Machine-learning estimates, not calculations

surrogate r2SCAN+rVV10 gives Fm-3m Co2MnGa(110) on P-43m Cu3NbSe4(110) (remark: this method failed a lab check: work of separation) a work of separation of 1.5 J/m².
surrogate r2SCAN+rVV10 gives Cs(100) (Im-3m) on a ZnSe(100) (F-43m) substrate (remark: this method failed a lab check: work of separation) a work of separation of 0.87 J/m².
surrogate r2SCAN+rVV10 predicts that Rh<sub>2</sub>P(100) (Fm-3m) on a SrTiO<sub>3</sub>(100) (Pm-3m) substrate (remark: this method failed a lab check: work of separation) has a work of separation of 3.28 J/m².
surrogate r2SCAN+rVV10 gives TlF(001) (Pbcm) on a KMgH<sub>3</sub>(110) (Pm-3m) substrate a work of separation of 0.75 J/m².
surrogate r2SCAN+rVV10 gives Ni<sub>3</sub>C(10-14) (R-3c) on a GaN(100) (F-43m) substrate (remark: this method failed a lab check: work of separation) a work of separation of 4.12 J/m².
surrogate r2SCAN+rVV10 predicts that Pm-3m LuPd(100) on Fm-3m Na2S(110) (remark: this method failed a lab check: work of separation) has a work of separation of 0.99 J/m².
surrogate r2SCAN+rVV10 predicts that LaRh(111) (Cmcm) on a WS<sub>2</sub>(0001) (P6<sub>3</sub>/mmc) substrate (remark: this method failed a lab check: work of separation) has a work of separation of 0.9 J/m².
surrogate r2SCAN+rVV10 predicts that YSb(100) (Fm-3m) on a Rh(100) (Fm-3m) substrate has a work of separation of 3.01 J/m².
surrogate r2SCAN+rVV10 predicts that Ag(110) (Fm-3m) on a LiTl(110) (Pm-3m) substrate has a work of separation of 1.65 J/m².
surrogate r2SCAN+rVV10 predicts that Pt(111) (Fm-3m) on an Ac(100) (Fm-3m) substrate has a work of separation of 4.07 J/m².
surrogate r2SCAN+rVV10 predicts that Pm-3m YZn(100) on P21/c NdS2(100) (remark: this method failed a lab check: work of separation) has a work of separation of 1.96 J/m².
surrogate r2SCAN+rVV10 predicts that P21/m Zn3Mo2O9(001) on R3m InSe(0001) has a work of separation of 0.29 J/m².
surrogate r2SCAN+rVV10 predicts that R-3c Ni3C(10-14) on Cmcm YGe3(010) has a work of separation of 3.85 J/m².
surrogate r2SCAN+rVV10 predicts that Pnma NiSi(001) on P-3m1 PtSe2(0001) has a work of separation of 1.06 J/m².
surrogate r2SCAN+rVV10 gives Cu(111) (Fm-3m) on a SrGd<sub>2</sub>O<sub>4</sub>(100) (Pnma) substrate (remark: this method failed a lab check: work of separation) a work of separation of 0.65 J/m².
surrogate r2SCAN+rVV10 predicts that I4/mmm KAgO(101) on Fm-3m BaF2(110) has a work of separation of 0.51 J/m².
surrogate r2SCAN+rVV10 gives Cu<sub>2</sub>WS<sub>4</sub>(001) (I-42m) on a Mg<sub>2</sub>Si(111) (Fm-3m) substrate a work of separation of 0.56 J/m².
surrogate r2SCAN+rVV10 gives YSb(100) (Fm-3m) on a Ti<sub>3</sub>SiC<sub>2</sub>(10-12) (P6<sub>3</sub>/mmc) substrate a work of separation of 1.56 J/m².
surrogate r2SCAN+rVV10 gives P63/m Si3N4(10-10) on Fddd RuGa2(111) a work of separation of 2.18 J/m².
surrogate r2SCAN+rVV10 predicts that TiH<sub>2</sub>(112) (I4/mmm) on a Cu<sub>3</sub>Al(100) (Pmmn) substrate has a work of separation of 2.18 J/m².
surrogate r2SCAN+rVV10 predicts that Ccce AuSn4(001) on P63/mmc PtSn(10-10) has a work of separation of 1.54 J/m².
surrogate r2SCAN+rVV10 predicts that BaTiF<sub>6</sub>(01-12) (R-3m) on a Ga<sub>2</sub>O<sub>3</sub>(10-11) (R-3c) substrate has a work of separation of 0.72 J/m².
surrogate r2SCAN+rVV10 gives Pnma Mg2SiO4(100) on Imma Zn2SnO4(001) [spinel (100)] a work of separation of 1.88 J/m².
surrogate r2SCAN+rVV10 predicts that P-3m1 Co2AlSi2(11-20) on Fm-3m PbTe(110) (remark: this method failed a lab check: work of separation) has a work of separation of 1.24 J/m².